* YPd3 on top of F-terminated diamond(100): ML-DFT-r2SCAN interfacial energy γ -2.74 J/m2
* YScNiPt in F-43m, (331) surface: ML-DFT-r2SCAN WF 3.19 eV
* Ge15Se2 in P-3m1, trigonal: ML-r2SCAN+rVV10 predicted band gap 0.13 eV
* Al3Ge2As3 in R3m, rhombohedral, substitutional carbon impurity at the arsenic site (CAs), at the defect's most favorable μ limit: ML-r2SCAN with HSE06 band edges (remark: further charges may be stable) defect formation enthalpy with the Fermi energy at midgap 1.03 eV
* SrTiO3/LaAl0.5In0.5O3 on NdGaO3(001): an ML model of a dielectric-dependent hybrid with spin–orbit coupling (remark: this method failed a lab check) conduction band step from the first layer to the second layer 2.61 eV
* In0.375Ga0.625As0.625P0.375/Zn0.875Mg0.125Se0.75Te0.25 on GaAs(001): ML-HSE06 with spin–orbit coupling (remark: this method failed a lab check) conduction band step from the first layer to the second layer 0.34 eV
* Ge2B2Mn3S in C2, monoclinic: ML-DFT-r2SCAN r2SCAN electronic dielectric constant 17.7
* PrOBr in P4/nmm: ML-r2SCANh (remark: without LO-TO splitting) highest Γ-point phonon frequency 489 cm-1